Predictions of a model fitted to DFT for possibly hypothetical materials (not first-principles results).

We ran ML-HSE06 on a learned potential's paths on migration of the tellurium vacancy in BaMgTe2 (I-42d, No. 122) (path: the easiest) and found that its migration barrier Em is 0.80 eV.

We ran ML-r2SCAN+rVV10 on cubic Ir(100) on top of D0a Cu3Al(100) (remark: this method failed a lab check) and found that its ideal work of separation (W_sep) is 5.09 J m⁻².

When interstitial Al in GaAlO2 (Pna21) is calculated with ML-r2SCAN with HSE06 band edges (remark: further charges may be stable), the transition level ε(+/0) measured from the VBM is 2.19 eV.

We ran ML-DFT-HSE06 on Cs2LiMnBr6 (Fm-3m, No. 225) and found that its predicted electronic band gap is 0.00 eV.